These calculated values have been blurred a little, so none is exact.

The approximate HSE06 functional places the pair binding energy (positive means attraction) for neutral pair from neutral constituents for P on Si's site next to interstitial O in beta-Si3N4 (P63/m) at about 3.5 eV.
The table lists the approximate HSE06 pair binding energy (positive means attraction) for neutral pair from neutral constituents for B on Si's site next to S on Si's site in diamond cubic Si (Fd-3m) as 1.25 eV.
Note that the approximate r2SCAN (VASP, relaxed) n-SBH change for a substitutional gallium impurity at the a-Ti0.50(Si,Ge)0.50-on-Si0.5Ge0.5 contact (sample 3, atomic plane 2, Si site 2, first shell of 2 Ge and 2 Si) is about 0.33 eV.
For substitutional C on Ge or Si sites at the Ge/Si(001) interface (impurity sheet density 0.84×10¹⁴ cm⁻²), the E(impurity at interface) − E(impurity in bulk Ge) at the approximate r2SCAN level of theory is -0.4 eV.
The Schottky barrier height for holes for crystalline WZrN2 on amorphous ZrO2 with 4.5 O/nm² between them (remark: a learned potential made the glass; doubtful), according to approximate r2SCAN with HSE06 band edges, is 3.74 eV.
For the P-for-Si substitution at plane 3, site 1 (4-fold coordinated by Si) in a-Ni0.50Si0.50-on-Si contact sample 3, we find the approximate r2SCAN (VASP, relaxed) impurity segregation energy from the bulk to be -0.9 eV.
The approximate r2SCAN+rVV10 value of the ideal work of separation for Pt(111) on top of Li-terminated γ-LiAlO2-structured LiAlO2(101) (remark: this method failed a lab check: a work of adhesion's change between two substrates) is about 0.7 J/m2.
[approximate r2SCAN] The vacancy formation energy E_f for Al-vacancy-assisted migration of Al-site Ru in fcc aluminum is about 0.84 eV.
Within approximate HSE06, the segregation energy E_seg from the AlN interior for As substituting for N at the AlN/GaN(0001) heterointerface (impurity sheet density 2.85×10¹⁴ cm⁻²) comes to -1.44 eV.
For the Mg–Zn complex (Mg_{Al}–Zn_{Al}) in alpha-alumina, the approximate HSE06 (0/−) charge transition level above the VBM is about 1.14 eV.
The E(impurity at interface) − E(impurity in bulk Ge) for substitutional Sn on the Ge site at the GaAs/Ge(110) interface (impurity sheet density 1.46×10¹⁴ cm⁻²), according to approximate HSE06, is about -0.1 eV.
In this work, the partitioning energy (bulk Si0.75Ge0.25 minus bulk Si) for boron substituted for germanium or silicon at the interface of Si0.75Ge0.25 grown on Si(110) (impurity sheet density 1.19×10¹⁴ cm⁻²) (remark: the alloy is an ordered stand-in) at the approximate r2SCAN level is about -0.3 eV.
Note on Ia-3d Y3Al5O12(110) on R-3m CuAlO2(01-12): ideal work of separation with approximate r2SCAN+rVV10 is 2.10 J/m2.
